Estimated by a model fitted to DFT

Q: What does ML-predicted r2SCAN give for the B_Pt–V_Pt complex in Pt (fcc)?
A: The migration barrier is 0.74 eV.

Task: estimate the ML-estimated HSE06 result for mobile interstitial Cr in the +2 charge state in TiO2 (rutile).
Answer: diffusion barrier 1.46 eV

Task: estimate the surrogate HSE06 result for N on Te's site next to P on Te's site in zinc-blende CdTe (remark: shallow levels aren't counted).
Answer: transition level above valence band (0/-2) 0.52 eV

Task: estimate the ML-predicted HSE06 result for the Au_C-Ni_i complex in 4H-SiC (remark: shallow levels aren't counted).
Answer: -1/-2 level, VBM-referenced 2.62 eV

Q: What does ML-HSE06 give for Sc substituting for B immediately neighbouring Y on the B sublattice in cubic BAs (F-43m)?
A: The binding energy (positive if they attract) (Sc_B(0) + Y_B(0) → Sc_B–Y_B(0)) is 0.09 eV.

Task: estimate the estimated HSE06 result for one Fe atom in an interstitial position adjacent to Mo substituting for In in zinc-blende InP (remark: shallow levels aren't counted).
Answer: transition level for +3/+2 relative to the VBM 0.15 eV

Task: estimate the ML-estimated HSE06 result for W on La's site next to interstitial K in rhombohedral perovskite LaAlO3 (remark: shallow levels aren't counted).
Answer: ε(+3/+2) referenced to the valence band edge 2.9 eV

Q: What does surrogate HSE06 give for Ba on Al's site next to Br on N's site in wurtzite AlN (P63mc)?
A: The stabilization energy of the pair in Ba_Al(-1) + Br_N(0) → Ba_Al–Br_N(-1) is 0.73 eV.